# Output of a DFT surrogate for real and hypothetical materials

1. Ag2CdS2 [P21/c], (010) surface: ML-r²SCAN+rVV10 ionization potential 5.8 eV
2. Ca2Hf7O16 [#148], (01-12) facet: ML-r²SCAN ionization potential 6.5 eV
3. Na3CaTbMo4O16 [#2], (001) facet: ML-r²SCAN (remark: 4f levels left out) ionization potential 7.4 eV
4. Ac3BiSc2S6 [#36], (110) facet: ML-r²SCAN+rVV10 ionization potential 4.2 eV